These calculated values have been blurred a little, so none is exact.

The (0/−1) thermodynamic transition level above the valence band edge obtained with approximate r2SCAN for the hafnium vacancy in o-HfO2 (Pca2_1, orthorhombic) (remark: v_Hf(0) can rearrange into a lower defect; the host may rearrange around v_Hf(0); the host may rearrange around v_Hf(-1); v_Hf can rearrange into a lower defect) is about 0.28 eV.
For Ga on Zr's site next to Ga on Zr's site in monoclinic ZrO2 (P21/c), we find the approximate PBE0 (0/−2) thermodynamic transition level above the valence band edge to be about 1.55 eV.
The approximate HSE06 functional places the (0/−1) thermodynamic transition level above the valence band edge for a phosphorus-vacancy complex in diamond cubic Si (Fd-3m, cubic) at 0.56 eV.
Our approximate r2SCAN estimate of the (0/−1) thermodynamic transition level above the valence band edge for B on Ga's site next to interstitial N in wurtzite GaN (P63mc) is about 2.00 eV.
Based on approximate PBE0, the (+1/−1) thermodynamic transition level above the valence band edge for Si on Hf's site next to interstitial H in HfO2 (Pca21) is estimated at 4.07 eV.
In approximate r2SCAN, the (0/−2) thermodynamic transition level above the valence band edge associated with Al on Si's site next to interstitial K in alpha-quartz SiO2 (P3221) (remark: the host may rearrange around Al_Si–K_i(-2); some electrons of Al_Si–K_i(-2) may be the host's own) is 6.68 eV.
Result for the complex formed by a fluorine-on-oxygen substitution and a nitrogen-on-oxygen substitution in wurtzite ZnO (remark: F_O–N_O(+5) has rearranged away from the named sites; F_O–N_O(+5) may not be converged), approximate HSE06 level, (+5/+1) thermodynamic transition level above the valence band edge: about -0.33 eV.
This section concerns Ge on Si's site next to interstitial Cu in diamond cubic Si (Fd-3m), whose (+1/0) thermodynamic transition level above the valence band edge in approximate r2SCAN is 1.1 eV.
For the complex formed by a chlorine-on-oxygen substitution and an iron-on-gallium substitution in beta-Ga2O3, approximate HSE06 gives the (+1/0) thermodynamic transition level above the valence band edge as 3.34 eV.
